Estimated by a model fitted to DFT

Formula & Method & Remark & Work of separation [J/m²] \\
\hline
cubic NbO(100) on trigonal Te(10-10) & ML-estimated r2SCAN+rVV10 & this method failed a lab check: work of separation & 2.9 \\
cubic YZn(111) on monoclinic Ag2SiS3(10-1) & ML-estimated r2SCAN+rVV10 & this method failed a lab check: work of separation & 1.5 \\
Pbcm CaNb2O4(100) on Fd-3m CoCr2O4(100) & ML-estimated r2SCAN+rVV10 & - & 2 \\
CoAl(110)/RhSi(001) & ML-estimated r2SCAN+rVV10 & this method has passed no lab check, and failed one on pairs that react & 3.5 \\
3C-Ag(100) on tetragonal BaSrTi2O6(110) [perovskite (100)] & ML-estimated r2SCAN+rVV10 & this method failed a lab check: work of separation & 1.2 \\
tetragonal CuMnAs(001) on cubic Cu3Au(111) & ML-estimated r2SCAN+rVV10 & - & 3 \\
hexagonal Ru(0001) on orthorhombic Ir2Si(001) & ML-estimated r2SCAN+rVV10 & - & 4.3 \\
Pm-3m TmAu(100) on Fd-3m NdPt2(110) & ML-estimated r2SCAN+rVV10 & - & 3.5 \\
hexagonal Tc(10-10) on cubic TiW(100) [bcc (100)] & ML-estimated r2SCAN+rVV10 & - & 4.9 \\
Sr(111)/ZnO(10−10) & ML-estimated r2SCAN+rVV10 & this method failed a lab check: a work of adhesion's change between two substrates & 1.5 \\
monoclinic As2Te3(001) on tetragonal Ca3BN3(110) & ML-estimated r2SCAN+rVV10 & - & 0.7 \\
Pm-3m LaZn(110) on C2/c Cu6Sn5(001) & ML-estimated r2SCAN+rVV10 & - & 2.3 \\
Fm-3m MgSe(100) on I4mm BaSrTi2O6(110) [perovskite (100)] & ML-estimated r2SCAN+rVV10 & - & 0.9 \\
R-3m LiCoO2(10-14) on F-43m ZnTe(100) & ML-estimated r2SCAN+rVV10 & - & 0.5 \\
MAX-phase Zr2InN(0001) on cubic TlBr(110) & ML-estimated r2SCAN+rVV10 & this method failed a lab check: work of separation & 1.6 \\
cubic Nb3Pt(111) on face-centered cubic Rh(111) & ML-estimated r2SCAN+rVV10 & - & 5 \\
CsCl-type TiRe(111) on zinc-blende BN(111)B & ML-estimated r2SCAN+rVV10 & this method failed a lab check: work of separation & 4.4 \\
face-centered cubic Th(111) on tetragonal CoSn2(100) & ML-estimated r2SCAN+rVV10 & - & 2.6 \\
B2 LiTl(100) on cubic AlP(110) & ML-estimated r2SCAN+rVV10 & this method failed a lab check: work of separation & 1 \\
fcc Cu(111) on rhombohedral RbSmSe2(0001) & ML-estimated r2SCAN+rVV10 & this method failed a lab check: work of separation & 0.4 \\
β-Co(110) on cubic YB12(110) & ML-estimated r2SCAN+rVV10 & - & 4.7 \\
Pm-3m BaZrO3(110) on Fm-3m NaBr(110) & ML-estimated r2SCAN+rVV10 & - & 1 \\
tetragonal MnGa(001) on cubic BaMoO3(100) & ML-estimated r2SCAN+rVV10 & - & 3.4 \\
Pbcn W2C(010) on P4/ncc Sr3SiO5(110) & ML-estimated r2SCAN+rVV10 & this method failed a lab check: work of separation & 2 \\
face-centered cubic Pt(100) on cubic FeS2(100) & ML-estimated r2SCAN+rVV10 & this method failed a lab check: work of separation & 2.8 \\
Pb(111) on NiSi2(110) (fluorite structure) & ML-estimated r2SCAN+rVV10 & this method has passed no lab check, and failed one on pairs that react & 1.2 \\
cubic LaZn(100) on anti-ThCr2Si2-type La2BiO2(103) & ML-estimated r2SCAN+rVV10 & - & 1.5 \\
Fm-3m MgSe(100) on P-4m2 AlGaAs2(001) [zincblende (100)] & ML-estimated r2SCAN+rVV10 & - & 0.9 \\
body-centered cubic W(100) on hexagonal Mo2GaC(10-10) & ML-estimated r2SCAN+rVV10 & - & 4.2 \\
B1 ThSe(100) on cubic LaSe(100) & ML-estimated r2SCAN+rVV10 & - & 1.5 \\
cubic OsSi(100) on tetragonal Ag2BaGeS4(001) & ML-estimated r2SCAN+rVV10 & - & 1.7 \\
Pnma SrCaSn(001) on P3121 GeO2(10-10) & ML-estimated r2SCAN+rVV10 & - & 2.5 \\